Predictions of a model fitted to DFT for known or invented materials (not first-principles results).

When Be on Ga's site in GaAlSb2 (R3m) is calculated with an ML model of the study of a defect (r²SCAN, against HSE06's band edges) (remark: further charges may be stable), the formation energy of the defect with the Fermi level at mid-gap, under growth conditions that favour it is 0.07 eV.

When the (111) surface of VAl35As18P18 (Pm) is calculated with ML-r²SCAN, the surface energy γ is 0.98 J/m2.

We ran ML-HSE on a (011)-oriented orthorhombic AgAcOSe surface (Immm, No. 71) (from the bulk band edges) and found that its ionization energy is 4.78 eV.

We ran ML-HSE on S_In in triclinic InCu2BS4 (P-1, No. 2) (remark: further charges may be stable) and found that its acceptor level (0/-1) above E_v is 0.56 eV.